None of the values below was calculated or measured; each is a machine-learned estimate of what the named method would yield. Some random noise has been added.

Density functional theory with ML-predicted r2SCAN+rVV10 puts the relaxed adhesion energy (work per area to split the interface, minimized over which surface keeps the impurity) for the Au(111)/scheelite-type SrMoO4(001) stack with an amount of F equivalent to 3/4 ML between the layers (remark: this method failed a lab check: a work of adhesion's change between two substrates) at 0.91 J/m2.
Modelling Al2O3 (C2/m) with Sb occupying one Al site sitting right next to B at an interstitial site with ML-predicted HSE06, one finds that the binding energy (neutral pair relative to its separate neutral parts, positive if bound) is 1.7 eV.
For Hf on the Ge sublattice in the first coordination shell of substitutional Ga on the Ge site in germanium, ML-predicted HSE06 gives the complex binding energy (sum of the two neutral formation energies minus that of the neutral pair) as 0.00 eV.
For the segregation energy (best interface site versus semiconductor bulk, negative values favour pile-up) for substitutional As at the boundary between Si(110) and a film of ScAl3 (remark: an idealized interface), the ML-predicted r2SCAN value is about -0.7 eV.
Applied to one N atom in place of a host P atom with substitutional N on the P site as its nearest neighbour in zinc-blende InP, ML-predicted HSE06 gives the pair binding energy (neutral charge states, negative if unbound) as 0.3 eV.
